Provenance: each value below was estimated by a machine-learned model emulating the named method, and none was calculated or measured. Some random noise has been added.

We report the ML-predicted r2SCAN+rVV10 separation energy per unit area (after relaxation, impurity kept on the side that minimizes the energy) for an interface holding O at a dose of 5.0e14 cm^-2 between Au(111) and NbC(110) (rock salt structure) (remark: this method has passed no lab check, and failed one on pairs that react) as 0.8 J/m².
Within the ML-predicted HSE06 approximation, the neutral-interstitial binding energy for the defect in Si (Fd-3m) made by adding an extra Ti atom between lattice sites to the dopant-decorated vacancy SnV takes the value about 2.43 eV.
With exchange and correlation described by ML-predicted HSE06, the full dissociation energy (cost of separating the cluster into a vacancy and individual dopants, all neutral) for a vacancy with one Zn and two Sn on neighbouring lattice sites in Ge is 2.3 eV.
The entry for a single Pt interstitial at the boundary between SiGe(110) and a film of Hf2Cu (remark: an idealized interface) records the ML-predicted r2SCAN segregation energy (best interface site versus semiconductor bulk, negative values favour pile-up) as -2.5 eV.
At the ML-predicted HSE06 level, the defect-defect binding energy for Br substituting for O next to Ba substituting for Sc in Sc2O3 (Ia-3) (remark: all defects neutral) is about 4.9 eV.
Next is an extra Zn atom between lattice sites at the La/SiGe(110) interface (remark: an idealized interface), where ML-predicted r2SCAN puts the interface segregation energy (referenced to the dopant inside the semiconductor, negative if the best interface site attracts it) at -2.21 eV.
The ML-predicted HSE06 result for the binding energy of wurtzite GaN with the As-on-N substitution sitting right next to the Sb_N substitutional defect (remark: all defects neutral) is 0.1 eV.
Applied to an interstitial Li atom at the SiGe(110) face beneath a layer of Ru (hcp) (remark: an idealized interface), ML-predicted r2SCAN gives the segregation energy (final minus initial energy as the dopant leaves the semiconductor interior for the best interface site) as -1.18 eV.
For Si with Al substituting for Si sitting right next to the Na_i defect (remark: all defects neutral), the binding energy at the ML-predicted HSE06 level of theory is about 1.81 eV.
Note that the ML-predicted r2SCAN+rVV10 relaxed film-substrate work of separation for the Rh(111)-on-α-cristobalite-type SiO2(101) interface carrying N at a dose of 4.9e14 cm^-2 (remark: this method failed a lab check: a work of adhesion's change between two substrates) is 0.4 J/m2.
The predicted work of separation after relaxation for Nb(110) in contact with GaN(10-10) (wurtzite structure) across an interface containing 5.3 atoms/nm² of H (remark: not checked against measurements), using ML-predicted r2SCAN, is 2.36 J/m2.
Method: ML-predicted HSE06; property: defect-pair binding energy (all species neutral, positive for attraction); structure: the first-neighbour pair formed by substitutional Mg on the Sn site and substitutional C on the O site in SnO2 (P42/mnm); value: 3.0 eV.
ML-predicted HSE06 | germanium in which a monovacancy has captured interstitial Ta | neutral complex binding energy | 2.9 eV
